Q: What does ML-DFT-r2SCAN give for orthorhombic AlB4Hf (Pbam, #55)?
A: The αV/3 at room temperature is 7.1 ppm/K.

Task: estimate the ML-r2SCAN+rVV10 result for rhombohedral Ge7P12Ra (R-3, #148).
Answer: αV/3 at room temperature 7.9 ppm/K

Q: What does ML-r2SCAN+U give for LaMnMoO5 (P31c)?
A: The αV/3 at room temperature is 7.0 ppm/K.

Task: estimate the ML-r2SCAN, quasi-harmonic to first order result for AlSnN (P3m1).
Answer: mean linear thermal expansion coefficient at room temperature from r2SCAN 7.6 ppm/K

Q: What does ML-r2SCAN, quasi-harmonic to first order give for tetragonal Fe2Mn3 (I4/mmm, #139)?
A: The mean linear thermal expansion coefficient at room temperature from r2SCAN is 13.9 ppm/K.

Q: What does ML-r2SCAN, quasi-harmonic to first order give for hexagonal Ag4Cu26Ga7Pt2 (P63, #173)?
A: The mean linear thermal expansion coefficient at room temperature from r2SCAN is 16.5 ppm/K.

Q: What does ML-r2SCAN, quasi-harmonic to first order give for monoclinic Al4CrCu8GeO14 (Cm, #8)?
A: The mean linear thermal expansion coefficient at room temperature from r2SCAN is 5.6 ppm/K.

Task: estimate the ML-r2SCAN, quasi-harmonic to first order result for cubic As2Nb3Te5 (I-43m, #217).
Answer: mean linear thermal expansion coefficient at room temperature from r2SCAN 8.9 ppm/K

Q: What does ML-r2SCAN+rVV10 give for CdSe (P63mc)?
A: The αV/3 at room temperature is 3.3 ppm/K.

Task: estimate the ML-r2SCAN, quasi-harmonic to first order result for ZrTi3O8 (Pbcm).
Answer: mean linear thermal expansion coefficient at room temperature from r2SCAN 7.5 ppm/K

Task: estimate the ML-r2SCAN, quasi-harmonic to first order result for orthorhombic Li2N8Nb6Ti3 (Fmmm, #69).
Answer: mean linear thermal expansion coefficient at room temperature from r2SCAN 6.8 ppm/K

Q: What does ML-DFT-r2SCAN give for tetragonal BrCl2K7O2 (I4/mmm, #139)?
A: The αV/3 at room temperature is 31.1 ppm/K.

Q: What does ML-DFT-r2SCAN give for orthorhombic N5Nb3 (Cmcm, #63)?
A: The αV/3 at room temperature is 4.7 ppm/K.

Task: estimate the ML-r2SCAN, quasi-harmonic to first order result for Ti3PtC2 (P63/mmc).
Answer: mean linear thermal expansion coefficient at room temperature from r2SCAN 7.4 ppm/K

Task: estimate the ML-r2SCAN, quasi-harmonic to first order result for monoclinic CoNpO6Sr2 (P21/c, #14).
Answer: mean linear thermal expansion coefficient at room temperature from r2SCAN 10.2 ppm/K

Task: estimate the ML-r2SCAN+rVV10 result for KCrZrS4 (P21).
Answer: αV/3 at room temperature 15.5 ppm/K

Task: estimate the ML-r2SCAN+U result for monoclinic Ge7Mn8O24Si (P21, #4).
Answer: αV/3 at room temperature 6.6 ppm/K

Task: estimate the ML-r2SCAN, quasi-harmonic to first order result for orthorhombic Ca4GaN (Cmcm, #63).
Answer: mean linear thermal expansion coefficient at room temperature from r2SCAN 14.9 ppm/K

Task: estimate the ML-r2SCAN, quasi-harmonic to first order result for tetragonal Al3Hg2S8Sc (I-4, #82).
Answer: mean linear thermal expansion coefficient at room temperature from r2SCAN 5.9 ppm/K

Task: estimate the ML-DFT-r2SCAN result for tetragonal Ag4Ge4Lu3 (I4mm, #107).
Answer: αV/3 at room temperature 14.8 ppm/K

Task: estimate the ML-DFT-r2SCAN result for orthorhombic FeLa2Si3 (Fmmm, #69).
Answer: αV/3 at room temperature 9.5 ppm/K

Q: What does ML-DFT-r2SCAN give for orthorhombic Fe2MoV3 (Cmmm, #65)?
A: The αV/3 at room temperature is 8.5 ppm/K.

Task: estimate the ML-r2SCAN+rVV10, quasi-harmonic to first order result for monoclinic BeSe (P21/c, #14).
Answer: mean linear thermal expansion coefficient at room temperature from r2SCAN 8.2 ppm/K

Task: estimate the ML-r2SCAN, quasi-harmonic to first order result for cubic CCoY3 (Pm-3m, #221).
Answer: mean linear thermal expansion coefficient at room temperature from r2SCAN 8.0 ppm/K

Task: estimate the ML-DFT-r2SCAN result for Be11Si2Sn6 (I4/mmm).
Answer: αV/3 at room temperature 13.2 ppm/K

Task: estimate the ML-r2SCAN, quasi-harmonic to first order result for orthorhombic CCoLa (Imma, #74).
Answer: mean linear thermal expansion coefficient at room temperature from r2SCAN 6.3 ppm/K

Task: estimate the ML-r2SCAN, quasi-harmonic to first order result for tetragonal Al5B8Si6Ta5 (P4/mbm, #127).
Answer: mean linear thermal expansion coefficient at room temperature from r2SCAN 7.4 ppm/K

Task: estimate the ML-r2SCAN, quasi-harmonic to first order result for antiperovskite CFe3Ga.
Answer: mean linear thermal expansion coefficient at room temperature from r2SCAN 12.0 ppm/K

Q: What does ML-r2SCAN+rVV10, quasi-harmonic to first order give for tetragonal CaClO2Y (I4mm, #107)?
A: The mean linear thermal expansion coefficient at room temperature from r2SCAN is 14.8 ppm/K.

Q: What does ML-r2SCAN+rVV10 give for monoclinic GaInTe2 (P21/c, #14)?
A: The αV/3 at room temperature is 13.5 ppm/K.

Q: What does ML-DFT-r2SCAN give for Tm9Sc3Al32Cr14 (Fm-3m)?
A: The αV/3 at room temperature is 11.6 ppm/K.

Task: estimate the ML-r2SCAN+U result for rhombohedral Li4Mn3O8 (R-3m, #166).
Answer: αV/3 at room temperature 14.8 ppm/K